Estimates, from a fitted model

# ML-estimated bulk modulus K [GPa]; ML-estimated T_m [K]; ML-estimated Debye θ [K]
Ga₂NbTaO₈ = 202 1800 510
NaTmC₂O₆ = 72 1200 426
I₂O₇ = 28.2 460 275
AlI₂ = 10.5 580 114
PbO₁.₇₅S₀.₂₅ = 37.6 1100 180
Fe₂.₅₉Ni₀.₄₁Sb = 117 1300 283
Pt3Rh = 265 1900 277
Ni₀.₃S₀.₇Fe₂O₄ = 108 1300 429
R-3 SrMgZr2O6 = 153 2400 551
Sn₃Y₂Ba₃S₉ = 44.2 1400 235
Zn₂CaKF₇ = 60 1100 370
La₃Be₂RbO₇ = 98 1900 393
Ca₂.₈₂Mg₀.₁₈Sn₂O₇ = 146 2100 526
CoCuMn₀.₂Fe₀.₈Zn = 139 1100 336
AuI3 = 13.0 500 104
TiMn = 128 1700 434
PdS₂O₅ = 19.2 620 242
Fd3̄m Sm₁.₉₂Bi₀.₀₈Ir₂O₇ = 200 1900 391
P61 Al0.3In1.7S3 = 44.7 1300 245
RbEuFe₄Sb₄ = 41.5 1300 208
TaH₂ = 185 1300 394
Cr₄Sb₂Se₉ = 47.9 1200 233
Fe0.9Pd0.1 = 153 1600 398
PtZn₂Ca₂C₄O₁₄ = 96 1200 418
NaVSi2Te6 = 26.0 940 163
Ca₀.₉₇Zr₀.₅₂Ti₀.₀₇₅Si₁.₄₂₅O₅ = 132 1900 603
CeCsBr₄ = 16.2 980 131
Pm3̄n Nb₂.₄V₀.₆Sn₀.₉ = 165 1900 285
SrSb₂ = 32.9 1200 203
Si₀.₉Al₀.₁O₁.₉₈₄H₀.₀₁₉ = 74 1500 623
PdNbKS₃ = 37.4 1100 215
Pd2Ni = 184 1600 321